Estimated by a model fitted to DFT

Calculations on hexagonal Co (0001) on top of Ir3Ge7 (100) with surrogate r2SCAN+rVV10 yield a work of separation of 3.1 J/m².

With surrogate r2SCAN+rVV10, we obtain for P42/mnm SnO2(101) on I4/mmm KAgO(101) a work of separation of 0.9 J/m².

With surrogate r2SCAN+rVV10, we obtain for Nb (110) on top of δ-NbN (100) a work of separation of 3.2 J/m².

Calculations on Y2C (0001) on top of MgSiN2 (100) with surrogate r2SCAN+rVV10 (remark: this method failed a lab check: work of separation) yield a work of separation of 2.4 J/m².